Estimates for ideal, clean interfaces

Calculations on the ErMg (110) [Pm-3m]/titanium dioxide (110) [P4_2/mnm] interface with estimated r²SCAN+rVV10 (remark: this method failed a lab check: work of separation) yield an interfacial work of separation of 2.88 J m⁻².
With estimated r²SCAN+rVV10, we obtain for the dicobalt boride (101) [I4/mcm]/strontium disulfide (100) [I4/mcm] interface (remark: this method failed a lab check: work of separation) an interfacial work of separation of 1.84 J m⁻².
Calculations on the TiRu (111) [Pm-3m]/lithium bromide (110) [Fm-3m] interface with estimated r²SCAN+rVV10 (remark: this method failed a lab check: work of separation) yield an interfacial work of separation of 0.95 J m⁻².
With estimated r²SCAN+rVV10, we obtain for the scandium monosilicide (010) [Cmcm]/cesium hexachloroplatinate (111) [Fm-3m] interface (remark: this method failed a lab check: work of separation) an interfacial work of separation of 1.28 J m⁻².
With estimated r²SCAN+rVV10, we obtain for the magnesium fluoride (110) [P4_2/mnm]/lanthanum vanadate (001) [P2_1/c] interface an interfacial work of separation of 0.56 J m⁻².
Calculations on the trititanium aluminide (0001) [P6_3/mmc]/Pd2B (101) [Pnnm] interface with estimated r²SCAN+rVV10 yield an interfacial work of separation of 4.4 J m⁻².
Calculations on the palladium diselenide (001) [Pbca]/barium titanate (11-20) [R3m] interface with estimated r²SCAN+rVV10 yield an interfacial work of separation of 0.44 J m⁻².
With estimated r²SCAN+rVV10, we obtain for the Ru2B3 (10-12) [P6_3/mmc]/zirconium silicate (110) [I4_1/amd] interface (remark: this method failed a lab check: work of separation) an interfacial work of separation of 1.17 J m⁻².
Calculations on P4/mmm CoPt(101) on R-3m TlBiS2(10-14) with estimated r²SCAN+rVV10 (remark: this method failed a lab check: work of separation) yield an interfacial work of separation of 1.76 J m⁻².
With estimated r²SCAN+rVV10, we obtain for the ScPtSb (100) [F-43m]/silicon carbide (100) [F-43m] interface an interfacial work of separation of 3.65 J m⁻².
Calculations on the Ta3AlC2 (0001) [P6_3/mmc]/titanium diselenide (0001) [P-3m1] interface with estimated r²SCAN+rVV10 yield an interfacial work of separation of 2.2 J m⁻².
Calculations on the ScRh3 (110) [Pm-3m]/NdPt2 (110) [Fd-3m] interface with estimated r²SCAN+rVV10 yield an interfacial work of separation of 4.16 J m⁻².
Calculations on the manganese arsenide (10-10) [P6_3/mmc]/lead sulfide (111) [Fm-3m] interface with estimated r²SCAN+rVV10 (remark: this method failed a lab check: work of separation) yield an interfacial work of separation of 0.38 J m⁻².
Calculations on the aluminum (100) [Fm-3m]/tantalum diantimonide (20-1) [C2/m] interface with estimated r²SCAN+rVV10 yield an interfacial work of separation of 1.47 J m⁻².
Calculations on the titanium (10-11) [P6_3/mmc]/SrMg (110) [Pm-3m] interface with estimated r²SCAN+rVV10 yield an interfacial work of separation of 1.98 J m⁻².
Calculations on the FeAl3Si2 (001) [Pbcn]/molybdenum trioxide (100) [Pnma] interface with estimated r²SCAN+rVV10 (remark: this method failed a lab check: work of separation) yield an interfacial work of separation of 2.73 J m⁻².